Surrogate-model predictions

crystal; theory; remark; work of separation [J/m²]
NiTiO3(0001) on top of SnTe(111); ML-predicted r2SCAN+rVV10; -; 1
Cr3C2(001) on top of GaSb(100); ML-predicted r2SCAN+rVV10; this method failed a lab check: work of separation; 2.4
Ti3InN(100) on top of Mo(100); ML-predicted r2SCAN+rVV10; -; 4.6
La2SiO5(100)–CuPd(110) interface; ML-predicted r2SCAN+rVV10; this method failed a lab check: a work of adhesion's change between two substrates; 1.1
LaPd3(100) on top of MgRh2O4(100); ML-predicted r2SCAN+rVV10; this method failed a lab check: work of separation; 4.1
VH2(111) on top of ScPd3(100); ML-predicted r2SCAN+rVV10; -; 2.5
Imm2 Cu2GeTe3(010) on P21/m HfS3(001); ML-predicted r2SCAN+rVV10; this method failed a lab check: work of separation; 0.2
LaRh(111) on top of ThP(100); ML-predicted r2SCAN+rVV10; -; 1.8
Au(100) on top of Ni(111); ML-predicted r2SCAN+rVV10; -; 3.3
Pt3Si(10-1) on top of RbLaO2(10-14); ML-predicted r2SCAN+rVV10; this method failed a lab check: work of separation; 1.6
TaNi3(010) on top of NaHF2(11-20); ML-predicted r2SCAN+rVV10; this method failed a lab check: work of separation; 1
I41/amd Sn(100) on Fm-3m Ni(100); ML-predicted r2SCAN+rVV10; -; 3.2